Machine-learning estimates for possibly hypothetical materials

Formula  Symmetry  Case  Method  Surface energy per unit area [J/m²]
Cu2Si(10-10)  P-62m  -  ML-r²SCAN  0.95
Tl4GeO4  P42/n  (110) surface  ML-r2SCAN+rVV10  0.29
Sn4Ge5(101)  C2/m  -  ML-r²SCAN  0.84
βII-Li2FeSiO4(010)  -  -  ML-r²SCAN  0.53